Machine-learning estimates for materials that may not exist (not simulated directly):

| crystal | symmetry | theory | CIELAB lightness L* |
|---|---|---|---|
| Mo13USb9 | Pmm2, #25 | ML-r2SCAN | 77.8 |
| ScCaZn2 | P-6m2 | ML-r2SCAN | 76.0 |
| V12CrFe8Pb3 | Cmmm | ML-r2SCAN | 77.9 |
| NiLaAs2 | Cmcm, #63 | ML-r2SCAN | 74.4 |
| V2CuTe4 | Fddd, #70 | ML-r2SCAN | 66.9 |
| Al2Fe4Rh | I4/mmm, #139 | ML-r2SCAN | 78.8 |
| Au2Ba3Na3 | P-62m, #189 | ML-r2SCAN | 84.6 |
| Lu2NiZr6H10 | P-62c, #190 | ML-r2SCAN | 75.6 |
| PdZn2Sc2 | Pmm2, #25 | ML-r2SCAN | 77.8 |
| Zr4CP2 | P-62m | ML-r2SCAN | 76.5 |
| LiY4Ni2Pd7Au8 | P-3m1 | ML-r2SCAN | 79.3 |
| BiMn4AsO12 | P4mm, #99 | ML-r2SCAN | 52.1 |